Approximate values from a learned model for known or invented materials

We ran ML-r2SCAN on amorphous 79.5SiO2–20.5In2O3 (mol%) (remark: a learned potential made the glass) and found that its ε_s is 7.04.

We ran ML-r2SCAN on amorphous Si57Zr25Sb18 oxide (remark: a learned potential made the glass) and found that its ε_s is 7.9.

We ran ML-r2SCAN on amorphous 64.9SrO–23Al2O3–12.2B2O3 (mol%) (remark: a learned potential made the glass) and found that its ε_s is 10.0.

When amorphous Si50H41O9 (2.176 g/cm3) is calculated with ML-r2SCAN (remark: a learned potential made the glass), the ε_s is 9.8.